Properties predicted by machine learning for known or invented materials (not simulated directly)

According to ML-r2SCAN on a learned potential's paths, carbon interstitial migration in TiC (titanium(IV) carbide) (Fm-3m) (path: the easiest) has a migration barrier of 0.33 eV.
According to ML-r2SCAN on a learned potential's paths, vacancy-mediated silver self-diffusion in NbAg<sub>3</sub>O<sub>4</sub> (I-43m) (ion charge: 1, path: the easiest) has a migration barrier of 0.07 eV.